# Neural-network predictions for known or invented materials (not calculations)

With ML-r2SCAN, we obtain for BF3 (R-3c) (T = 300 K) a volumetric specific heat at constant volume of 2.16 MJ/(m³ K).
With ML-r2SCAN, we obtain for Au3Y7CaS13 (R-3m) (T = 300 K) a volumetric specific heat at constant volume of 1.53 MJ/(m³ K).
With ML-r2SCAN+rVV10, we obtain for LiNaCsAs (P2_1/m) (T = 300 K) a volumetric specific heat at constant volume of 1.34 MJ/(m³ K).
Calculations on OsLaSr2O6 (P2_1/c) (T = 300 K) with ML-r2SCAN yield a volumetric specific heat at constant volume of 2.32 MJ/(m³ K).
Calculations on NbLuO4 (C2/c) (T = 300 K) with ML-r2SCAN yield a volumetric specific heat at constant volume of 2.64 MJ/(m³ K).
Calculations on Au2AgCo2LiI12 (P1) (T = 300 K) with ML-r2SCAN+U yield a volumetric specific heat at constant volume of 1.14 MJ/(m³ K).
With ML-r2SCAN, we obtain for C16H14Cl2N2O2 (P-1) (at 300 K) a volumetric specific heat at constant volume of 1.64 MJ/(m³ K).
Calculations on FrNi2F6 (P-6m2) (at 300 K) with ML-r2SCAN+U yield a volumetric specific heat at constant volume of 2.46 MJ/(m³ K).
With ML-r2SCAN, we obtain for NiBe2GaSe4 (I-42m) (at 300 K) a volumetric specific heat at constant volume of 1.89 MJ/(m³ K).
Calculations on Sr2P2Se6 (P2_1/c) (T = 300 K) with ML-r2SCAN yield a volumetric specific heat at constant volume of 1.39 MJ/(m³ K).
With ML-r2SCAN, we obtain for HoRbS2 (R-3m) (T = 300 K) a volumetric specific heat at constant volume of 1.45 MJ/(m³ K).
With ML-r2SCAN+rVV10, we obtain for TaMg3As3O (Pnma) (T = 300 K) a volumetric specific heat at constant volume of 1.92 MJ/(m³ K).
Calculations on Mo4AgCr2NaO16 (C2) (T = 300 K) with ML-r2SCAN+U yield a volumetric specific heat at constant volume of 2.28 MJ/(m³ K).
Calculations on AgCeCsS3 (Cmcm) (T = 300 K) with ML-r2SCAN+rVV10 yield a volumetric specific heat at constant volume of 1.43 MJ/(m³ K).
With ML-r2SCAN+U, we obtain for Cu2Ge3O8 (P2_12_12_1) (T = 300 K) a volumetric specific heat at constant volume of 2.78 MJ/(m³ K).
Calculations on Sr2PN3 (Cmce) (at 300 K) with ML-r2SCAN yield a volumetric specific heat at constant volume of 2.10 MJ/(m³ K).